Machine-learning estimates, not calculations

| Formula | Space group | System | Theory | Association energy for Cd_Hf(-1) + Mg_Hf(0) → Cd_Hf–Mg_Hf(-1) [eV] |
|---|---|---|---|---|
| o-HfO2 | Pca21 | Mg_Hf substitutional defect paired with the Cd-on-Hf substitution at nearest-neighbour distance | estimated HSE06 | 1.12 |